Surrogate-model predictions

Calculations on Ba2BiSbO6 (11-20) (R-3) on KTbS2 (10-14) (R-3m) with ML-predicted r2SCAN+rVV10 yield a work of separation W_sep of 0.67 J m⁻².
With ML-predicted r2SCAN+rVV10, we obtain for Co2MnSi (110) (Fm-3m) on Zr3Te (100) (I-4) a work of separation W_sep of 3.11 J m⁻².